These calculated values have been blurred a little, so none is exact.

Using approximate r2SCAN+rVV10 with HSE06 band edges, we find that the electron barrier from the lower sheet into the upper for MoSi2N4 on HfNI is about 0.2 eV.
The binding energy (positive if they attract) (Fermi level at the valence band's top) obtained with approximate HSE06 for a cadmium–vacancy defect pair (CdGa–VP) in gallium phosphide (remark: v_P can rearrange into a lower defect) is about 1.5 eV.
The approximate r2SCAN+rVV10 with HSE06 band edges prediction for the hole barrier of F-43m NiMnSb(111) on P42/nmc ZrO2(101) (remark: this method failed a lab check: a barrier's change between two metals on one substrate) is about 4.1 eV.
The entry for a tin–zinc defect pair (SnIn–ZnGa) in IGZO (P2/m, an ordered alloy) records the approximate r²SCAN binding energy (positive if they attract) (Sn_In(+1) + Zn_Ga(0) → Sn_In–Zn_Ga(+1)) as -0.22 eV.
If you need the segregation energy (from the interior of GaAs) for Zn replacing Al or Ga at the interface of Al0.25Ga0.75As grown on GaAs(001) (0.78×10¹⁴ per cm²), approximate r²SCAN gives 0.03 eV.
Evaluating the partition energy (inside Si0.75Ge0.25 less inside Si) for the Si0.75Ge0.25/Si(110) heterostructure with an interfacial Ge or Si atom replaced by Be (1.19×10¹⁴ per cm²) (remark: the alloy is an ordered stand-in) with approximate HSE06 gives -0.37 eV.
The short answer is that the approximate HSE06 migration barrier (in all three dimensions) for In migration by the vacancy mechanism in Ge (Fd-3m, diamond-cubic, on Ge's site, paired with a vacancy of Ge, charge -1) (remark: At the lowest form or the saddle a carrier is only weakly bound, and spreads over much of the supercell) is 1.3 eV.
The short answer is that the approximate HSE06 binding energy (positive if they attract) (between neutral defects) for an oxygen divacancy (VO–VO) in zircon (ZrSiO4) is 0.2 eV.
